A fitted model's guesses for materials that may not exist (not simulated directly):

When F on S's site in Nb2PS10 (P21212) is calculated with ML-r2SCAN+rVV10 with HSE06 band edges (remark: further charges may be stable), the acceptor ionization energy (0/1−) is 0.92 eV.